Surrogate-model predictions

Within ML-r2SCAN+rVV10, a C2/m Ni₃Sn₄ (100)/Pm-3m PrMg (100) junction is found to have a work per unit area to separate the interface into two free surfaces of 2.94 J/m².
an I4/mcm Zr₂Ni (101)/Fm-3m Ni (111) junction was studied in ML-r2SCAN+rVV10, where its work per unit area to separate the interface into two free surfaces equals 4.25 J/m².
a Fm-3m YSe (100)/F-43m BeSe (100) junction was studied in ML-r2SCAN+rVV10 (remark: this method failed a lab check: work of separation), where its work per unit area to separate the interface into two free surfaces equals 0.71 J/m².
a P6₃/mmc Hf (0001)/P6₃/mmc PdTe (10-10) junction was studied in ML-r2SCAN+rVV10, where its work per unit area to separate the interface into two free surfaces equals 3.17 J/m².
Within ML-r2SCAN+rVV10, a Cmcm VB (001)/R-3m Bi₄Se₃ (0001) junction is found to have a work per unit area to separate the interface into two free surfaces of 1.77 J/m².
a Pnna GeAsSe (001)/Fm-3m Cs₂SnCl₆ (100) junction was studied in ML-r2SCAN+rVV10, where its work per unit area to separate the interface into two free surfaces equals 0.15 J/m².
Within ML-r2SCAN+rVV10, a R-3m PdCoO₂ (0001)/I-42d CuBS₂ (103) junction (remark: this method failed a lab check: work of separation) is found to have a work per unit area to separate the interface into two free surfaces of 2.35 J/m².
Within ML-r2SCAN+rVV10, a C2/m SrBi₂O₄ (100)/Fm-3m NaBr (110) junction is found to have a work per unit area to separate the interface into two free surfaces of 0.34 J/m².
Within ML-r2SCAN+rVV10, a Pcca BiGaO₃ (100)/P4₂/nmc ZrO₂ (001) junction is found to have a work per unit area to separate the interface into two free surfaces of 1.75 J/m².
Pnnm CaCl2(100) on P21/c NdSe2(10-2) was studied in ML-r2SCAN+rVV10, where its work per unit area to separate the interface into two free surfaces equals 0.69 J/m².
a Pm-3m Cu₃Au (111)/Pm-3m YZn (111) junction was studied in ML-r2SCAN+rVV10, where its work per unit area to separate the interface into two free surfaces equals 3.25 J/m².
Within ML-r2SCAN+rVV10, a Pm-3m Sc₃InN (110)/Pm-3m CoGa (110) junction is found to have a work per unit area to separate the interface into two free surfaces of 2.3 J/m².
P-3m1 Ta2C(01-11) on Pm-3m Fe4N(111) was studied in ML-r2SCAN+rVV10, where its work per unit area to separate the interface into two free surfaces equals 4.55 J/m².
Within ML-r2SCAN+rVV10, a Pm-3m LaZn (110)/P-62m Pt₂Ge (10-10) junction is found to have a work per unit area to separate the interface into two free surfaces of 3.4 J/m².
Within ML-r2SCAN+rVV10, a P2₁3 CoSi (100)/Fm-3m PaAs (100) junction is found to have a work per unit area to separate the interface into two free surfaces of 2.46 J/m².
P63/mmc Dy(10-10) on P63/mmc Sm(0001) was studied in ML-r2SCAN+rVV10, where its work per unit area to separate the interface into two free surfaces equals 2.13 J/m².